We used a machine-learned model to estimate what the named method would give for every value below; these are not calculations or measurements. Some random noise has been added.

In this work, the impurity-modified work of separation for Pd (001) on delafossite-structured PdCoO2 (01-12) with an amount of sulfur equivalent to 1 ML where the two meet (remark: this method has passed no lab check, and failed one on pairs that react) at the ML-predicted r2SCAN+rVV10 level is about 1.3 J/m^2.
Here the best-site segregation energy (interface minus semiconductor interior) for antimony at a site normally held by Si at the LaSn3/SiGe (110) interface (remark: an idealized interface) is given by ML-predicted r²SCAN as -1.6 eV.
Using ML-predicted HSE06, we find that the interstitial trapping energy for the vacancy-centred CV cluster in diamond cubic Si (Fd-3m) after capturing carbon at an interstitial site (remark: all defects neutral) is 5.24 eV.
For a selenium dopant on an oxygen site neighboring a bismuth dopant on an oxygen site in cubic Y2O3 (Ia-3), ML-predicted HSE06 gives the binding energy (neutral pair from neutral constituents, positive = bound) as 0.4 eV.
For V (110) on fluorite-structured PbF2 (111) with nitrogen at 1/4 monolayer coverage between them (remark: not checked against measurements), the relaxed work of adhesion at the ML-predicted r²SCAN level of theory is about 1.1 J/m^2.
Using ML-predicted HSE06, we find that the neutral-pair binding energy for a complex of one lithium atom adsorbed on the sheet and substitutional platinum on the W site at nearest-neighbour separation in single-layer WSe2 is about 1.7 eV.
Evaluating the binding energy of the added interstitial for a single vanadium interstitial trapped by a complex of one vacancy and one N on adjoining lattice sites in germanium (remark: all defects neutral) with ML-predicted HSE06 gives 4.4 eV.
We consider Bi (0001) deposited over 3.8 fluorine atoms per square nanometre on orthorhombic perovskite-structured LaScO3 (010) (remark: not checked against measurements), for which the ML-predicted r²SCAN relaxed work of separation is 0.72 J/m^2.
ML-predicted r²SCAN | one ruthenium atom in an interstitial position at the plane of contact between ZrMo2 and Si (111) (remark: an idealized interface) | minimum segregation energy (interface minus semiconductor interior, at the most favourable site) | -2.26 eV
Method: ML-predicted HSE06; property: Eb for neutral defects (positive if bound); structure: the vacancy–La complex (V_Cd–La_Cd) in CdTe; value: 1.0 eV.
The table lists the ML-predicted HSE06 binding energy of the complex (energy cost of separating the pair) for neutral pair from neutral constituents for Cd replacing Ge adjacent to Sn replacing Ge in zinc-blende Si0.5Ge0.5 (an ordered alloy) as 0.2 eV.
The ML-predicted HSE06 value of the binding energy (neutral pair from neutral constituents, isolated defects minus complex) for a nearest-neighbor Liᵢ–Wᵢ pair in Si is 0.76 eV.
Result for Tiᵢ-Mn_Sn in rutile tin(IV) oxide (#136), ML-predicted HSE06 level, binding energy (positive if they attract) (between neutral defects): 4.1 eV.
In this work, the pair binding energy (neutral defects, energy released on pairing) for rhenium incorporated on the silicon sublattice adjacent to lanthanum incorporated on the silicon sublattice (ReSi–LaSi) in zincblende SiGe (atomically ordered alloy) at the ML-predicted HSE06 level is about 1.28 eV.
In this work, the stepwise interstitial binding energy for a monovacancy with four N substituted in its first shell in diamond-cubic Ge (#227) after capturing one manganese atom in an interstitial position (remark: all defects neutral) at the ML-predicted HSE06 level is 1.3 eV.
The ML-predicted r²SCAN interfacial work of separation (both surfaces relaxed, impurity retained by the one that binds it more strongly) for Bi (0001) deposited over 11.9 atoms of sulfur per square nanometre on SiO2 (110) (rutile type) (remark: not checked against measurements) is 0.3 J/m^2.
Method: ML-predicted HSE06; property: binding energy Eb for neutral defects (positive if bound); structure: Ru on Si's site next to Sr on Si's site in zinc-blende SiGe (F-43m, an ordered alloy); value: 0.8 eV.
According to ML-predicted HSE06, the binding energy (positive if they attract) (between neutral defects) for the complex formed by an interstitial oxygen atom and a copper substitutional in diamond cubic Si equals 0.79 eV.
